Learned estimates of DFT results for real and hypothetical materials (not simulated directly).

| Crystal | Space group | Case | Method | Remark | Result |
|---|---|---|---|---|---|
| Y3Rh5O12 | No. 217 | - | ML-r2SCAN | without LO-TO splitting | highest Γ-point phonon frequency 658 cm⁻¹ |
| amorphous Co0.76Si0.06B0.18 | - | - | ML-r2SCAN | a learned potential made the glass; the modulus is about 15% above a fully relaxed glass's | Young's modulus (Y) 178 GPa |
| NaTaO3/Ba0.5Sr0.5HfO3 on LaSc0.25In0.75O3(001) | - | - | an ML model of a dielectric-dependent hybrid with spin–orbit coupling | this method failed a lab check | valence-band offset (NaTaO3 minus Ba0.5Sr0.5HfO3) 0.44 eV |
| BaLaCuO2(BO3) | No. 100 | La self-interstitial, at the allowed chemical potentials that minimize its formation energy | ML-r2SCAN with HSE06 band edges | further charges may be stable | formation energy with the Fermi level at midgap 5.36 eV |